Machine-learning estimates, not calculations

Crystal & Space group & System & Method & Remark & Result \\
\hline
ZnSe & - & vacancy-mediated F diffusion on the Se sublattice, +3 charge state & estimated r²SCAN & - & migration barrier 1.6 eV \\
orthorhombic NiSi & - & vacancy-mediated I diffusion on the Si sublattice & surrogate r²SCAN & - & migration barrier 1.9 eV \\
hexagonal La$_2$O$_3$ & No. 164 & Cl on the O site paired with a missing La atom & estimated HSE & - & E$_{bind}$ (neutral pair from neutral constituents, energy released on pairing) 5.76 eV \\
α-quartz GeO$_2$ & - & Fe$_\text{i}$ diffusion, neutral & ML-HSE & - & migration barrier 0.45 eV \\
theta-Al2O3 & C2/m & As on Al's site next to Te on O's site & estimated HSE & shallow levels aren't counted & trap level E$_t$ − E$_v$ (4+/2+) 0.57 eV \\
Ag & - & vacancy-mediated Zn diffusion on the Ag sublattice & ML-estimated r²SCAN & - & migration barrier 0.59 eV \\
GaAs & - & O on the As site paired with an interstitial N atom & ML-HSE & - & E$_{bind}$ (O$_\text{As}^{1+}$ + N$_\text{i}^{1-}$ → (O$_\text{As}$–N$_\text{i}$)$^{0}$, energy released on pairing) 1.74 eV \\
Si & - & vacancy-mediated N diffusion on the Si sublattice, -2 charge state & ML-predicted r²SCAN & - & migration barrier 2.29 eV \\
GaN & - & As on the Ga site paired with Sc on the Ga site & ML-predicted HSE & - & E$_{bind}$ (As$_\text{Ga}^{0}$ + Sc$_\text{Ga}^{0}$ → (As$_\text{Ga}$–Sc$_\text{Ga}$)$^{0}$, energy released on pairing) 0.25 eV \\
α-quartz SiO2 & P3221 & Zn on Si's site next to interstitial H & ML-predicted HSE & shallow levels aren't counted & trap level E$_t$ − E$_v$ (1-/3-) 7.5 eV \\
GaP & - & missing P atom paired with an interstitial F atom & estimated HSE & shallow levels aren't counted & trap level E$_t$ − E$_v$ (0/2-) 1.64 eV \\
AlN & - & Ga on the Al site paired with Mn on the Al site & ML-HSE & - & E$_{bind}$ (Ga$_\text{Al}^{0}$ + Mn$_\text{Al}^{0}$ → (Ga$_\text{Al}$–Mn$_\text{Al}$)$^{0}$, energy released on pairing) 0.01 eV \\